crystal & symmetry & case & functional & remark & result \\
\hline
BaNaH21C13O6 & R3m & H on O's site, in the growth that favours it most & ML-r2SCAN with HSE06 band edges & further charges may be stable & formation energy with Fermi level in mid gap 1.73 eV \\
B$_{12}$CaLa$_{2}$ReTi$_{2}$ & I4/mmm, tetragonal & - & ML-DFT (r2SCAN) & - & estimated band gap 0.00 eV \\